ML estimates for real and hypothetical materials (not calculations):

At the ML-r²SCAN on a learned potential's paths level, vacancy-mediated Zr self-diffusion in MoGa2Zr3C2 (space group P63/mmc) (path: the easiest) shows a migration barrier of 3.20 eV.
At the ML-r²SCAN on a learned potential's paths level, Hf_i diffusion in Zn2Hf2N (space group P-1) (path: the easiest) shows a migration barrier of 1.06 eV.
At the ML-r²SCAN on a learned potential's paths level, P migration by the vacancy mechanism in LiMn6VP17O55 (space group C2/c) (charge: 3, path: the easiest) shows a migration barrier of 2.17 eV.
At the ML-HSE06 on a learned potential's paths level, Zn_i diffusion in ZnCuF4 (space group Cmmm) (ion charge: 2, path: the easiest) shows a migration barrier of 0.39 eV.
At the ML-HSE06 on a learned potential's paths level, vacancy-mediated S self-diffusion in Ta4BaS11 (space group Amm2) (ion charge: -2, path: the easiest) shows a migration barrier of 0.75 eV.
At the ML-r²SCAN+rVV10 on a learned potential's paths level, Bi_i diffusion in InBiS3 (space group Pnma) (ion charge: 2, path: the easiest) shows a migration barrier of 0.77 eV.
According to ML-HSE06 on a learned potential's paths, vacancy-mediated Zn self-diffusion in HfZn2O4 (space group P4122) (ion charge: 2, path: the easiest) has a migration barrier of 0.27 eV.
According to ML-r²SCAN on a learned potential's paths, vacancy-mediated Au self-diffusion in Au3Ag8Pd (space group P2/m) (path: the easiest) has a migration barrier of 0.96 eV.
According to ML-r²SCAN+rVV10 on a learned potential's paths, Br migration by the interstitial mechanism in K2PtBr4 (space group P4/mmm) (charge: -1, path: the easiest) has a migration barrier of 0.66 eV.
According to ML-HSE06 on a learned potential's paths, O migration by the vacancy mechanism in RbOsOCl4 (space group C2/m) (charge: -2, path: the easiest) has a migration barrier of 1.30 eV.
At the ML-HSE06 on a learned potential's paths level, Mo migration by the vacancy mechanism in LiMoAsS (space group P63mc) (charge: 2, path: the easiest) shows a migration barrier of 2.20 eV.
According to ML-r²SCAN on a learned potential's paths, vacancy-mediated Bi self-diffusion in Bi3Mg3Rb2KSe9 (space group P2/m) (ion charge: 1, path: the easiest) has a migration barrier of 1.31 eV.